# Properties predicted by machine learning for real and hypothetical materials (not simulated directly)

Calculations on KLiO13P2Re2 (C2/c, No. 15) (at a temperature of 300 K) with ML-r2SCAN meta-GGA yield a lattice contribution to thermal conductivity in the isotopically pure limit of 0.8 W/(m K).

Calculations on CoO(010) surface (Pmn2_1, No. 31) with ML-r2SCAN+rVV10 yield a valence band maximum below the vacuum level of 4.6 eV.